Provenance: each value below was estimated by a machine-learned model emulating the named method, and none was calculated or measured. Some random noise has been added.

[surrogate HSE06 hybrid DFT] The binding energy Eb (positive means attraction) for neutral pair from neutral constituents for Ca on Ga's site next to interstitial Ta in CuAu-I ordered InGaAs2 (P-4m2, an ordered alloy) is 1.3 eV.
Surrogate HSE06 hybrid DFT binding energy Eb for neutral pair from neutral constituents (> 0 is attractive) for Pd at a substitutional site adjacent to an interstitial B atom in diamond-cubic Ge (#227): about 2.47 eV.
With the surrogate HSE06 hybrid DFT functional, the binding energy (positive if they attract) (between neutral defects) for a vacancy of Ti next to Co on Ti's site in anatase TiO2 (I41/amd) works out to -0.7 eV.
Note that the surrogate HSE06 hybrid DFT pair binding energy for neutral defects (positive if bound) for a vacancy on the Y sublattice next to the H interstitial in cubic Y₂O₃ (Ia3̄) is 4.8 eV.
The surrogate r2SCAN meta-GGA prediction for the dopant segregation energy (best interface site relative to the semiconductor interior, negative if the interface is preferred) of substitutional carbon at the junction of YSb (rock salt) and Si(111) (remark: an idealized interface) is about -1.34 eV.
For a single gold interstitial at the interface that Si(111) forms with ScSi (CrB type) (remark: an idealized interface), surrogate r2SCAN meta-GGA gives the interface segregation energy (lowest-energy interface site minus semiconductor bulk site) as -1.9 eV.
For a system consisting of the GdSi/Si(110) heterointerface hosting a substitutional gallium atom (remark: an idealized interface), the surrogate r2SCAN meta-GGA interfacial dopant segregation energy is about -0.35 eV.
Going by surrogate r2SCAN+rVV10, the relaxed separation work for an overlayer of Cu3Au(111) on AlF3(10-10) with carbon at a coverage of 1/3 ML at the buried interface (remark: this method failed a lab check: a work of adhesion's change between two substrates) should be 0.3 J m-2.
Q: What is the surrogate HSE06 hybrid DFT complex binding energy (neutral pair from neutral constituents, positive = bound) for a Sc–S defect pair (Sc_Ge–S_i) in zinc-blende SiGe (an ordered alloy)? A: 1.8 eV.
The surrogate HSE06 hybrid DFT result for the complex binding energy (positive = bound) for neutral pair from neutral constituents of the N–Sc complex (N_{Si}–Scᵢ) in zincblende SiGe (modeled as an ordered alloy) is 2.4 eV.
Surrogate HSE06 hybrid DFT predicts the pair binding energy (neutral pair from neutral constituents, positive means attraction) for the complex formed by a Cl atom occupying an O lattice site and Nb in an interstitial position in rutile tin dioxide to be about -0.61 eV.
